## monoclinic Sr3Ni2Be4Ti4O17 in C2
ML-r²SCAN results
bulk modulus B: 147 GPa

## cubic FeCo (110) on cubic LaAlO3 (110)
ML-r2SCAN+rVV10 with HSE06 band edges results
remark: this method failed a lab check
φBn: 0.95 eV

## orthorhombic Co2AgHgGe2As5 in Pmma
ML-r²SCAN results
modulus of rigidity: 38.5 GPa

## monoclinic CaLaF5 in P21/c
ML-r²SCAN results
modulus of rigidity: 34.4 GPa

## hexagonal C6H15NO2 in P6422
ML-r²SCAN results
remark: without LO-TO splitting
highest optical phonon frequency at Γ: 3308 1/cm

## monoclinic Ba10Y2Ga12MoO35 in P21/c, (001) slab, from the bulk band edges
ML-r²SCAN results
E_vac − E_VBM: 4.65 eV

## triclinic Cs3Na4Ce2U2W2N13 in P-1
ML-r²SCAN results
electron band mass: 21.6 m₀

## cubic YAl15N16 in I-43m
ML-r2SCAN+rVV10 results
formation energy: -1.63 eV atom⁻¹

## Ag4Si in P4/nmm
ML-r²SCAN results
intrinsic resistivity at 300 K: 9.2 μΩ cm

## Os3Ir/a-SiO2 gate stack
ML-r²SCAN results
remark: a learned potential made the glass; this method failed a lab check
effective gate work function φm,eff: 4.64 eV

## amorphous Si67Ta33 oxide
ML-r2SCAN with HSE06's shift results
remark: a learned potential made the glass; this method failed a lab check
predicted band gap energy by the Tauc method: 5.30 eV

## Ga2AsP (001) contacted by SrGe
ML-r²SCAN results
areal energy density of the interface: -0.26 J/m²